Estimated by a model fitted to DFT

[ML-estimated r²SCAN+rVV10] P42/n Zr3Si(100)/P4/nmm BiOI(001) junction (remark: this method failed a lab check: work of separation): work of separation = 1 J/m²
[ML-estimated r²SCAN+rVV10] P4/nmm CuMnAs(001) on Fm-3m Al(100): work of separation = 3.1 J/m²
[ML-estimated r²SCAN+rVV10] P4/mmm FePd(101) on Cmcm YSi(010): work of separation = 2.6 J/m²
[ML-estimated r²SCAN+rVV10] I4/m Ti5Te4(110)/Ibam V6Si5(010) junction: work of separation = 1.6 J/m²
[ML-estimated r²SCAN+rVV10] Cmcm Pd3Te2(021)/Fm-3m Pt(100) junction: work of separation = 2.9 J/m²
[ML-estimated r²SCAN+rVV10] P63/mmc TiSe(10-10)/P63/mmc Cr2AlC(0001) junction: work of separation = 3.1 J/m²
[ML-estimated r²SCAN+rVV10] R-3m RbSmSe2(10-11)/Pnma Ca2SiO4(100) junction: work of separation = 0.8 J/m²
[ML-estimated r²SCAN+rVV10] P63/mmc ScTe(10-11) on I4/mmm ZrH2(112): work of separation = 1.6 J/m²
[ML-estimated r²SCAN+rVV10] Y(0001) deposited on ZrSiO4(100) (zircon structure) (remark: this method failed a lab check: a work of adhesion's change between two substrates): work of separation = 1.9 J/m²
[ML-estimated r²SCAN+rVV10] I4/mcm Ta2B(101) on P-3m1 SiTe2(10-10): work of separation = 3.4 J/m²
[ML-estimated r²SCAN+rVV10] P63/mmc Lu(0001)/Immm V3B4(001) junction: work of separation = 3.9 J/m²
[ML-estimated r²SCAN+rVV10] Fddd TiGe2(010)/P4/mbm Nb3B2(110) junction: work of separation = 3.8 J/m²
[ML-estimated r²SCAN+rVV10] P4/nmm PrOCl(001) on Amm2 KNbO3(010): work of separation = 0.7 J/m²
[ML-estimated r²SCAN+rVV10] Li(110) deposited on YF3(010) (β-YF3 structure) (remark: this method failed a lab check: a work of adhesion's change between two substrates): work of separation = 0.7 J/m²
[ML-estimated r²SCAN+rVV10] R-3m Pt2Te3(0001)/P63/mmc InSe(0001) junction (remark: this method failed a lab check: work of separation): work of separation = 0.3 J/m²
[ML-estimated r²SCAN+rVV10] Fd-3m Si(111)/R-3c Cr2O3(0001) junction: work of separation = 2.2 J/m²
[ML-estimated r²SCAN+rVV10] Cu3Au(111) on HfGeO4(112) (scheelite structure) (remark: this method failed a lab check: a work of adhesion's change between two substrates): work of separation = 1.5 J/m²
[ML-estimated r²SCAN+rVV10] P63/mcm Ti5Si3(0001) on P-3m1 CaZn2As2(0001) (remark: this method failed a lab check: work of separation): work of separation = 2.9 J/m²
[ML-estimated r²SCAN+rVV10] Fm-3m YH2(110)/Pm-3n Nb3Ge(110) junction: work of separation = 2.6 J/m²
[ML-estimated r²SCAN+rVV10] Fd-3m Ti2C(100)/I4/mmm TiH2(101) junction: work of separation = 2.6 J/m²
[ML-estimated r²SCAN+rVV10] P63/mmc Ti2GaC(0001) on Fm-3m MnSe(100) (remark: this method failed a lab check: work of separation): work of separation = 2.7 J/m²
[ML-estimated r²SCAN+rVV10] P21/m HfTe3(001)/Pm-3m MgAg(110) junction: work of separation = 0.9 J/m²
[ML-estimated r²SCAN+rVV10] R3m ZrCl2(0001)/P-6m2 GaSe(0001) junction: work of separation = 0.2 J/m²
[ML-estimated r²SCAN+rVV10] P6/mmm LaCu2(10-11)/Fm-3m PtIn2(111) junction: work of separation = 2 J/m²